# Values estimated by a neural network for possibly hypothetical materials (not simulated directly)

With ML-r2SCAN, we obtain for Sc$_{3}$CuAg$_{2}$Au$_{16}$ [C2/m] an interband ε2 (5 eV) of 6.4.

With ML-r²SCAN with HSE06 band edges, we obtain for a ScPt$_{3}$/CdSe (10$\bar{1}$0) Schottky junction (remark: this method failed a lab check) a hole barrier of 1.5 eV.

Calculations on Y$_{3}$Mg$_{3}$Zn$_{7}$Ga$_{4}$Cu$_{7}$ [P6$_{3}$/mmc] with ML-r2SCAN yield a states at the Fermi level of 0.32 per eV per atom.

Calculations on Mg$_{4}$B$_{6}$O$_{12}$Se [I$\bar{4}$3m] with ML-r2SCAN yield a vibrational free energy (600 K) of 39 meV/atom.

With ML-r²SCAN+U, we obtain for BaMgCo2F8 [I-42m] a magnon bandwidth of 3 meV.

Calculations on SnSi$_{4}$O$_{9}$ [C2] with ML-r2SCAN yield a largest shear thickness coupling k2 of 16 %.

With ML-r2SCAN, we obtain for the (010) face of ordered Ba$_{0.5}$Ca$_{0.5}$F$_{2}$ [Cmcm] a tensile surface stress averaged over directions of 0.5 N/m.

With ML-r2SCAN, we obtain for CeIrH6 [R-3m] a cohesive energy of 3.7 eV/atom.

Calculations on BaTiZnAs$_{3}$ [P2$_{1}$/m] with ML-r²SCAN+rVV10 yield an absorption of a small sphere in water (700 to 1350 nm) of 6.9 μm²/μm³.

Calculations on Ba$_{6}$CuGa$_{2}$As [C2/m] with ML-r2SCAN yield a Debye temperature of 124 K.

Calculations on CuAu6Mg2 [P42/mnm] with ML-r2SCAN yield a Young's modulus of 76 GPa.

Calculations on BaAlF5 [P212121] with ML-r2SCAN yield an elastic constant (C44) of 30 GPa.

Calculations on NaLi2Cr3H3F18 [P1] with ML-r2SCAN yield a Young's modulus of 35 GPa.

Calculations on $\mathrm{Al_{As}}$ in InAl$_{2}$As$_{3}$ [Imm2] (at the defect's most favorable μ limit) with ML-r²SCAN with HSE06 band edges (remark: further charges may be stable) yield a formation energy with Fermi level at valence band top (charge -1) of 3.8 eV.

With ML-r²SCAN+rVV10 with HSE06 band edges, we obtain for $\mathrm{V_{Cu}}$ in K$_{2}$Cu$_{2}$NpTe$_{4}$ [C2/m] (remark: further charges may be stable) a transition level below conduction band (0/-1) of 0.8 eV.

Calculations on AlCr3Ni12 [P4/mmm] with ML-r2SCAN yield a rms Fermi velocity of 2.0 ×10⁵ m/s.

With ML-r2SCAN, we obtain for VPd$_{6}$Zn$_{5}$ [Cmmm] a least unscreened plasma energy over polarisations of 2.5 eV.

Calculations on Sr$_{6}$Mn$_{2}$Al [Immm] with ML-r2SCAN yield an interband ε2 (0.75 eV) of 34.

With ML-r²SCAN+U, we obtain for CuIn$_{7}$(P$_{2}$O$_{7}$)$_{8}$ [P$\bar{1}$] a volume of 13 Å³ per atom.

With ML-r2SCAN, we obtain for EuBi [C2/m] a states at Fermi level of 0.9 per eV per atom.

With ML-r²SCAN+rVV10, we obtain for Ta6SeSI12ClF [P-1] a hole mass (along c) of 5 m_e.

With ML-r²SCAN+rVV10 shifted to the HSE06 gap, we obtain for Cs$_{2}$PbS$_{2}$ [P2$_{1}$/c] a birefringence at long wavelengths of 0.11.

With ML-r2SCAN, we obtain for Ba$_{9}$Zn$_{3}$Cu$_{16}$Ag$_{5}$ [Aem2] a volume of 23 Å³ per atom.

Calculations on Ba5Ge2O8(SO4) [Pnma] with ML-r²SCAN+SOC yield a valence spin splitting of 0.0 meV.

With ML-r²SCAN+rVV10 shifted to the HSE06 gap, we obtain for Sn$_{3}$SiO$_{5}$ [C2] a Abbe number of 9.

With ML-r2SCAN, we obtain for Zn$_{6}$BeAl$_{10}$SiO$_{24}$ [C2] a predicted least direct gap of 4.5 eV.

With ML-r²SCAN+rVV10 shifted to the HSE06 gap, we obtain for CaTlSi$_{2}$BiS$_{7}$ [C2/c] a Abbe number of 11.

Calculations on SnMo$_{2}$O$_{8}$ [P$\bar{3}$1c] with ML-r²SCAN+rVV10 yield a distance to the next valence band of 0.00 eV.

With ML-r2SCAN, we obtain for Sr2GeO4 [Cc] a volume of 16 Å³ per atom.

Calculations on LaAlNbIr$_{2}$ [I$\bar{4}$m2] with ML-r2SCAN yield an interband ε2 (0.5 eV) of 69.

Calculations on Zr$_{2}$CuZn$_{16}$ [R3m] with ML-r2SCAN yield a reflectance (dip in reflectance) of 52 %.

With ML-r²SCAN+rVV10, we obtain for C$_{9}$H$_{11}$AlN$_{2}$ [C2/m] an elastic constant (C33) of 24 GPa.